Surrogate-model predictions

We ran ML-predicted HSE06 on a pair made of a Na interstitial defect and a substitutional P atom in Ge-I and found that its binding energy (positive if they attract) (Fermi level at mid-gap) is -0.36 eV.
When a vacancy of Si next to interstitial Cr in diamond cubic Si [Fd-3m] is calculated with surrogate HSE06, the binding energy (positive if they attract) (Fermi level at the valence band's top) is 1.76 eV.
When a pair made of a F interstitial defect and an I atom occupying an O lattice site in monoclinic HfO2 is calculated with estimated HSE06, the binding energy (positive if they attract) (I_O(-1) + F_i(-1) → I_O–F_i(-2)) is 0.65 eV.
We ran ML-HSE06 on a pair made of a Nb atom occupying a Zn lattice site and an As atom occupying a Zn lattice site in wurtzite ZnO and found that its binding energy (positive if they attract) (As_Zn(+1) + Nb_Zn(+2) → As_Zn–Nb_Zn(+3)) is -0.58 eV.
We ran surrogate HSE06 on Cl on C's site next to interstitial Be in C [Fd-3m] and found that its binding energy (positive if they attract) (between neutral defects) is 2.6 eV.
We ran estimated HSE06 on B on In's site next to Mg on Zn's site in InGaZnO4 [P2/m] (an ordered alloy) and found that its binding energy (positive if they attract) (Fermi level at the conduction band's bottom) is 0.12 eV.
When Sb on Si's site next to Sr on Si's site in beta-Si3N4 [P63/m] is calculated with surrogate HSE06, the binding energy (positive if they attract) (Sb_Si(+1) + Sr_Si(-2) → Sb_Si–Sr_Si(-1)) is 1.24 eV.
When Hf on Si's site next to Sr on Si's site in α-quartz SiO2 [P3221] is calculated with surrogate HSE06, the binding energy (positive if they attract) (between neutral defects) is 1.16 eV.
When a pair made of a Mg atom occupying an Al lattice site and an As atom occupying an Al lattice site in wurtzite AlN is calculated with estimated HSE06, the binding energy (positive if they attract) (between neutral defects) is 3.11 eV.
We ran ML-estimated HSE06 on a pair made of an I atom occupying a N lattice site and a Fe atom occupying a B lattice site in h-BN [P6_3/mmc, no. 194] and found that its binding energy (positive if they attract) (Fe_B(-1) + I_N(+2) → Fe_B–I_N(+1)) is 3.59 eV.
We ran ML-predicted HSE06 on a pair made of a W atom occupying a Ga lattice site and a Ti atom occupying a Ga lattice site in wurtzite GaN [P6_3mc, no. 186] and found that its binding energy (positive if they attract) (Fermi level at the conduction band's bottom) is 0.46 eV.
When K on C's site next to N on C's site in 4H-SiC [P63mc] is calculated with ML-predicted HSE06, the binding energy (positive if they attract) (Fermi level at the conduction band's bottom) is 1.73 eV.
When a pair made of a C interstitial defect and a P atom occupying a Ga lattice site in beta-Ga2O3 is calculated with surrogate HSE06, the binding energy (positive if they attract) (P_Ga(+2) + C_i(0) → P_Ga–C_i(+2)) is 0.76 eV.
When a pair made of a Re atom occupying a Mo lattice site and a Ga atom occupying a S lattice site in 2H-MoS2 is calculated with ML-estimated HSE06, the binding energy (positive if they attract) (between neutral defects) is 1.19 eV.
We ran surrogate HSE06 on a pair made of a Cl interstitial defect and a Fe atom occupying an Al lattice site in alpha-Al2O3 [R-3c, no. 167] and found that its binding energy (positive if they attract) (Fe_Al(-2) + Cl_i(-1) → Fe_Al–Cl_i(-3)) is 0.14 eV.
When a pair made of a C interstitial defect and a Cd atom occupying a W lattice site in 2H-WSe2 [P6_3/mmc, no. 194] is calculated with ML-estimated HSE06, the binding energy (positive if they attract) (Cd_W(-2) + C_i(+2) → Cd_W–C_i(0)) is 2.32 eV.
When a pair made of a Mn interstitial defect and a P atom occupying an O lattice site in rock-salt MgO is calculated with ML-HSE06, the binding energy (positive if they attract) (P_O(+3) + Mn_i(+4) → P_O–Mn_i(+7)) is -2.21 eV.
We ran ML-estimated HSE06 on a pair made of an O interstitial and a Li atom occupying a Zr lattice site in monoclinic ordered Hf0.5Zr0.5O2 [Pc, no. 7] (ordered alloy structure) and found that its binding energy (positive if they attract) (Li_Zr(0) + O_i(+1) → Li_Zr–O_i(+1)) is 2.14 eV.
We ran ML-predicted HSE06 on a pair made of a Sr atom occupying a Ge lattice site and an As atom occupying a Ge lattice site in rutile GeO2 [P4_2/mnm, no. 136] and found that its binding energy (positive if they attract) (Fermi level at mid-gap) is 1.1 eV.
We ran estimated HSE06 on Lu on In's site next to interstitial F in zinc-blende InP [F-43m] and found that its binding energy (positive if they attract) (Lu_In(0) + F_i(+1) → Lu_In–F_i(+1)) is 0.36 eV.
We ran ML-estimated HSE06 on a pair made of a Zr atom occupying a Sn lattice site and a Te atom occupying an O lattice site in cassiterite (SnO2) and found that its binding energy (positive if they attract) (Fermi level at the valence band's top) is 0.61 eV.
We ran ML-predicted HSE06 on a pair made of a Si atom occupying an Y lattice site and a P atom occupying an Y lattice site in cubic Y2O3 [Ia-3, no. 206] and found that its binding energy (positive if they attract) (P_Y(+2) + Si_Y(+2) → P_Y–Si_Y(+4)) is 0.31 eV.
When a pair made of a Si atom occupying a Zr lattice site and a Be atom occupying a Zr lattice site in monoclinic ZrO2 is calculated with estimated HSE06, the binding energy (positive if they attract) (Be_Zr(-2) + Si_Zr(0) → Be_Zr–Si_Zr(-2)) is 0.74 eV.
When a pair made of a Sn atom occupying a Hf lattice site and a La atom occupying a Hf lattice site in hafnon (HfSiO4) is calculated with ML-HSE06, the binding energy (positive if they attract) (La_Hf(+1) + Sn_Hf(0) → La_Hf–Sn_Hf(+1)) is 0.1 eV.